Machine-learning estimates, not calculations

Ti8C5 (01-12) on top of FeAl3Si2 (100) | estimated r2SCAN+rVV10 | work of separation 2.82 J/m²
P63/mmc Ho(0001) on P6/mmm CoSn(20-21) | estimated r2SCAN+rVV10 | work of separation 3.06 J/m²
F-43m GaAs(100) on P-42m AgIn5Se8(001) | estimated r2SCAN+rVV10 | work of separation 1 J/m²
ZrCoBi (100) on top of MgO (100) | estimated r2SCAN+rVV10 | work of separation 1.02 J/m²
Cu (001)/Ti-terminated Ti5Si3 (10−11) (Mn5Si3 structure) interface | estimated r2SCAN+rVV10 (remark: this method has passed no lab check, and failed one on pairs that react) | work of separation 3.3 J/m²
MgAu (110) on top of Cu2GeS3 (010) | estimated r2SCAN+rVV10 (remark: this method failed a lab check: work of separation) | work of separation 1.18 J/m²
Ce (001)/ZrSiO4 (101) (zircon structure) interface | estimated r2SCAN+rVV10 (remark: this method failed a lab check: a work of adhesion's change between two substrates) | work of separation 1.88 J/m²
HfN (100) on top of Si (100) | estimated r2SCAN+rVV10 (remark: this method failed a lab check: work of separation) | work of separation 2.45 J/m²
AgMg (110)/ZrO2 (110) (polar orthorhombic hafnia structure) interface | estimated r2SCAN+rVV10 (remark: this method failed a lab check: a work of adhesion's change between two substrates) | work of separation 1.28 J/m²
Ni (001)/Nb2C (01−11) (anti-CdI2 structure) interface | estimated r2SCAN+rVV10 (remark: this method has passed no lab check, and failed one on pairs that react) | work of separation 4.24 J/m²
RuO2 (110) on top of ScSe (100) | estimated r2SCAN+rVV10 | work of separation 3.31 J/m²
Fm-3m ZrC(100) on Pca21 ZrO2(100) | estimated r2SCAN+rVV10 (remark: this method failed a lab check: work of separation) | work of separation 1.9 J/m²
Pd3Sn (111) on top of Mo5Ge3 (101) | estimated r2SCAN+rVV10 | work of separation 3.06 J/m²
CrN (100) on top of ThOTe (001) | estimated r2SCAN+rVV10 | work of separation 0.61 J/m²
TlSbTe2 (01-12) on top of Ag2BaSnS4 (010) | estimated r2SCAN+rVV10 | work of separation 0.45 J/m²
Pmmn Cu3Sn(021) on Pm-3m TmIn3(111) | estimated r2SCAN+rVV10 | work of separation 1.83 J/m²